Estimates, from a fitted model

Each compound, then its ML-estimated formation energy [eV/atom]
H3LaO9Si3 = -2.7
CeGa$_{4}$ = -0.50
Au10B7 = 0.18
BaY7Mg5P3O24 (space group P1) = -3.5
KSe = -1.1
Mg3Mn2O7 = -2.5
BiCu$_{3}$Se$_{4}$ = -0.23
TePbF6 (space group Cmme) = -2.2
BCuIn = 0.07
Ti3Sn = -0.38
Ru$_{2}$Y = -0.26
Al$_{2}$Cd = 0.05
Zn2Cl = -0.66
RhHg = 0.00
monoclinic F$_{3}$I$_{2}$Sb (space group P2$_{1}$/c, No. 14) = -1.4
LaSeI = -2.1
Ga$_{4}$NbW$_{2}$ = -0.17
cubic EuO$_{2}$ (space group Fm$\bar{3}$m, No. 225) = -2.9
cubic AgBr$_{6}$Cs$_{2}$La (space group Fm$\bar{3}$m, No. 225) = -1.9
tetrachlorostannane (SnCl$_{4}$) = -1.1
Cs$_{3}$O$_{8}$RbW$_{2}$ = -2.4
Ba3Al2N4 = -1.1
Bi$_{2}$C$_{4}$Ca$_{9}$Cl$_{8}$ = -1.6
Mn$_{2}$O$_{7}$Sr$_{3}$ = -2.6
orthorhombic LiNSr (space group Pnma, No. 62) = -0.60
Nb10.01Co2.99 = -0.08
S0.75Te0.25 (space group P3221) = -0.02
tetragonal nickel(II) hydride (NiH$_{2}$) (space group I4/mmm, No. 139) = 0.01
Cl$_{6}$Te = -0.57
Mn2Si = -0.33
tetragonal Pd$_{12}$Y (space group I4/mmm, No. 139) = -0.23
tetragonal CdHI (space group P4/nmm, No. 129) = -0.29